Machine-learning estimates for materials that may not exist

Calculations on Cs2AgNbSe4(0 0 1) (space group Fddd) with ML-r2SCAN+rVV10 yield an ionization potential of 4.61 eV.
With ML-r2SCAN, we obtain for Li5ErO4(1 0 1) (space group P2/c) (remark: 4f levels left out) an ionization potential of 4.37 eV.